Calculated results with some random noise added

With approximate HSE06, we obtain for Al-site Ge paired with an Al vacancy (Ge_Al–V_Al) in alpha-aluminium oxide (space group No. 167) (remark: Ge_Al–v_Al can rearrange into a lower defect; v_Al can rearrange into a lower defect) a binding energy (positive if they attract) (Ge_Al(+1) + v_Al(-1) → Ge_Al–v_Al(0)) of 1.24 eV.
Calculations on C on Ga's site next to Ge on Ga's site in wurtzite GaN (space group P63mc) with approximate HSE06 (remark: at or just beyond a band edge in HSE06) yield a transition level below conduction band (+1/0) of -0.25 eV.
Calculations on Hf-site Si paired with Hf-site Ti (Si_Hf–Ti_Hf) in monoclinic hafnium dioxide (space group No. 14) with approximate HSE06 yield a transition level above valence band (-1/-2) of 5.35 eV.
Calculations on Y-site Al (Al_Y) in cubic yttrium(III) oxide with approximate HSE06 yield a transition level below conduction band (0/-1) of 0.37 eV.
Calculations on P-site Te (Te_P) in gallium(III) phosphide with approximate HSE06 (remark: the host may rearrange around Te_P(-1); at or just beyond a band edge in HSE06) yield a transition level above valence band (+1/-1) of 2.33 eV.
With approximate HSE06, we obtain for Zn-site Li paired with Ga-site Sn (Li_Zn–Sn_Ga) in monoclinic indium gallium zinc oxide (space group No. 10) (ordered alloy structure) a binding energy (positive if they attract) (Li_Zn(+1) + Sn_Ga(+1) → Li_Zn–Sn_Ga(+2)) of 0.03 eV.
Calculations on B-site Mg paired with an interstitial H atom (Mg_B–Hᵢ) in cubic boron nitride (space group No. 216) with approximate HSE06 yield a binding energy (positive if they attract) (Mg_B(0) + H_i(+1) → Mg_B–H_i(+1)) of 1.28 eV.
With approximate HSE06, we obtain for a Zr vacancy paired with an interstitial H atom (V_Zr–Hᵢ) in zircon (ZrSiO₄) a transition level above valence band (-1/-3) of 2.07 eV.
Calculations on P on S's site next to a vacancy of S in 2H-MoS2 (space group P63/mmc) with approximate HSE06 yield a binding energy (positive if they attract) (P_S(-1) + v_S(0) → P_S–v_S(-1)) of -0.15 eV.
Calculations on Zr-site La paired with O-site N (La_Zr–N_O) in monoclinic hafnium zirconate (space group No. 7) (ordered alloy structure) with approximate HSE06 yield a binding energy (positive if they attract) (La_Zr(-1) + N_O(-1) → La_Zr–N_O(-2)) of -0.48 eV.
Calculations on a Ga-on-As antisite paired with Ga-site Zn (Ga_As–Zn_Ga) in gallium(III) arsenide with approximate HSE06 yield a transition level above valence band (-1/-2) of 1.13 eV.
Calculations on Pd migration by the interstitial mechanism in WSe2 (space group P63/mmc) (bulk 2H, charge 0) with approximate r2SCAN yield a migration barrier (within the (0 0 1) plane) of 0.41 eV.
Calculations on O-site Cl paired with O-site Cl (Cl_O–Cl_O) in cuprite (dicopper oxide) with approximate HSE06 yield a transition level above valence band (+2/+1) of 0.19 eV.
With approximate HSE06, we obtain for a substitutional Sn dopant paired with a substitutional Zn dopant (Sn_Si–Zn_Si) in elemental silicon a binding energy (positive if they attract) (Sn_Si(0) + Zn_Si(-2) → Sn_Si–Zn_Si(-2)) of 0.08 eV.
With approximate HSE06, we obtain for F on O's site next to Si on Zn's site in wurtzite ZnO (space group P63mc) a binding energy (positive if they attract) (Fermi level at mid-gap) of -1.36 eV.
With approximate HSE06, we obtain for P migration by the interstitial mechanism in Ga2O3 (space group C2/m) (β-phase, charge +3) a migration barrier (along [0 1 0]) of 1.98 eV.